Calculated results with some random noise added

{"compound": "3C-SiC", "system": "complex formed by an oxygen-for-carbon substitution and the silicon vacancy", "method": "approximate HSE06", "remark": "v_Si can rearrange into a lower defect", "binding energy (positive if they attract) (between neutral defects) [eV]": 5.29}
{"compound": "monoclinic HfO₂", "system": "complex formed by a carbon-for-oxygen substitution and a tantalum-for-hafnium substitution", "method": "approximate HSE06", "binding energy (positive if they attract) (C_O(-2) + Ta_Hf(0) → C_O–Ta_Hf(-2)) [eV]": -0.16}